Machine-learning estimates, not calculations

| compound | symmetry | case | theory | result |
|---|---|---|---|---|
| quartz-type GeO2 | - | C replacing an O atom next to a H interstitial | ML-estimated HSE06 | binding energy (Fermi level at the host's own trapped hole's level) -1.39 eV |
| wurtzite GaN | P63mc | O on the N sublattice adjacent to the Na_Ga substitutional defect | ML-estimated HSE06 | binding energy in the neutral charge state 4.05 eV |
| zinc-blende GaAs | - | single Si atom replacing As and the W_Ga substitutional defect on neighbouring sites | ML-predicted HSE06 | binding energy for E_F pinned at the conduction band's bottom 0.19 eV |
| monoclinic HfO2 | - | complex of a Lu_Hf substitution and molybdenum replacing a hafnium atom | ML-estimated HSE06 | binding energy (positive if they attract) (between neutral defects) 3.05 eV |